Estimates for ideal, clean interfaces

1. tetragonal Sr4P2O(001)/cubic NaF(100) stack: surrogate r2SCAN+rVV10 ideal work of separation (W_sep) 0.5 J m⁻²
2. Cmcm ScGe(001) on P63/mmc Mg(10-10): surrogate r2SCAN+rVV10 ideal work of separation (W_sep) 1.53 J m⁻²
3. CsCl-type PrHg(111)/fcc Rh(111) stack: surrogate r2SCAN+rVV10 ideal work of separation (W_sep) 3.54 J m⁻²
4. cubic Nb3Ge(111)/tetragonal ZrS(001) stack: surrogate r2SCAN+rVV10 ideal work of separation (W_sep) 1.99 J m⁻²
5. δ-ZnCl2(010)/cubic BP(110) stack: surrogate r2SCAN+rVV10 ideal work of separation (W_sep) 0.56 J m⁻²
6. P-4m2 InGaP2(100) [zincblende (110)] on P4/nmm PrOI(001): surrogate r2SCAN+rVV10 ideal work of separation (W_sep) 0.2 J m⁻²
7. hexagonal PtSn(10-10)/trigonal PtSe2(0001) stack: surrogate r2SCAN+rVV10 ideal work of separation (W_sep) 0.62 J m⁻²
8. cubic SrMg(111)/cubic FeRh(100) stack: surrogate r2SCAN+rVV10 ideal work of separation (W_sep) 2.98 J m⁻²
9. tetragonal Co2B(110)/TaN(10-10) (P-6m2) stack: surrogate r2SCAN+rVV10 ideal work of separation (W_sep) 3.07 J m⁻²
10. Fm-3m Au(100) on Pnma ZrGe(010): surrogate r2SCAN+rVV10 ideal work of separation (W_sep) 2.73 J m⁻²
11. P63/mmc Pt2Si3(0001) on Cmc21 Cs2Se3(110): surrogate r2SCAN+rVV10 (remark: this method failed a lab check: work of separation) ideal work of separation (W_sep) 0.65 J m⁻²
12. orthorhombic HfSi(001)/cubic ZrRu(100) stack: surrogate r2SCAN+rVV10 ideal work of separation (W_sep) 4.63 J m⁻²
13. fcc Au(100)/monoclinic NdSe2(100) stack: surrogate r2SCAN+rVV10 (remark: this method failed a lab check: work of separation) ideal work of separation (W_sep) 1.1 J m⁻²
14. tetragonal ZrAl3(101)/orthorhombic PtGe2(110) stack: surrogate r2SCAN+rVV10 ideal work of separation (W_sep) 2.49 J m⁻²
15. pyrochlore Gd2Ti2O7(100)/monoclinic BiVO4(010) stack: surrogate r2SCAN+rVV10 ideal work of separation (W_sep) 1.28 J m⁻²
16. orthorhombic AlInN2(110) [wurtzite (10-10)]/orthorhombic TlI(010) stack: surrogate r2SCAN+rVV10 ideal work of separation (W_sep) 0.85 J m⁻²